# A fitted model's guesses for possibly hypothetical materials (not first-principles results)

Calculations on SrBi2 (Cmcm) with ML-r2SCAN+rVV10 yield a density of states at the Fermi level of 0.301 per eV per atom.

With ML-r2SCAN meta-GGA, we obtain for SrAu2In2 (I4/mmm, #139) a density of states at the Fermi level of 0.479 per eV per atom.

Calculations on Rh2Au9Sb (P4/mmm, #123) with ML-r2SCAN meta-GGA yield a density of states at the Fermi level of 0.485 per eV per atom.

Calculations on BaGd2Zn15O (R-3m, #166) with ML-r2SCAN meta-GGA yield a density of states at the Fermi level of 0.284 per eV per atom.

With ML-r2SCAN meta-GGA, we obtain for Ca6W2OFe (Fm-3m, #225) a density of states at the Fermi level of 0.534 per eV per atom.

Calculations on LaZrTiIr2 (I-4m2) with ML-r2SCAN meta-GGA yield a density of states at the Fermi level of 0.83 per eV per atom.

Calculations on Au2Pd3Al (I4/mmm, #139) with ML-r2SCAN meta-GGA yield a density of states at the Fermi level of 0.277 per eV per atom.

Calculations on TiWIn (Imma, #74) with ML-r2SCAN meta-GGA yield a density of states at the Fermi level of 0.659 per eV per atom.